# ML estimates for real and hypothetical materials

Calculations on V4SiS8 [F-43m, no. 216] with ML-r2SCAN+rVV10 yield an RMS Fermi velocity of 1.30 ×10⁵ m/s.
Calculations on Ca2Rh3ZnAl4 [P-4m2] with ML-DFT-r2SCAN yield an RMS Fermi velocity of 5.54 ×10⁵ m/s.